Surrogate-model predictions

P4/nmm PaAs2(001)/Fm-3m copper(110)
functional: ML-predicted r2SCAN+rVV10
work of separation (WoS): 2.07 J m-2

Im-3m tantalum(100)/Pnma barium bromide (100)
functional: ML-predicted r2SCAN+rVV10
remark: this method failed a lab check: work of separation
work of separation (WoS): 0.74 J m-2

P4/mmm BaNb4O6(100) on P4/nmm ThOSe(001)
functional: ML-predicted r2SCAN+rVV10
remark: this method failed a lab check: work of separation
work of separation (WoS): 1.17 J m-2

potassium(110)/lanthanum oxychloride (001) interface
functional: ML-predicted r2SCAN+rVV10
remark: this method failed a lab check: a work of adhesion's change between two substrates
interfacial cleavage energy: 0.35 J m-2

Pm-3m MgPd(110) on Pnnm CaBr2(010)
functional: ML-predicted r2SCAN+rVV10
remark: this method failed a lab check: work of separation
work of separation (WoS): 0.47 J m-2

Ibam Ba2ZnAs2(010)/F-43m SiGe(110)
functional: ML-predicted r2SCAN+rVV10
work of separation (WoS): 0.79 J m-2

Fd-3m carbon(111)/P-3m1 magnesium antimonide (10-11)
functional: ML-predicted r2SCAN+rVV10
work of separation (WoS): 1.82 J m-2

Cmcm nickel monoboride (110)/R32 nickel subsulfide (10-11)
functional: ML-predicted r2SCAN+rVV10
work of separation (WoS): 2.62 J m-2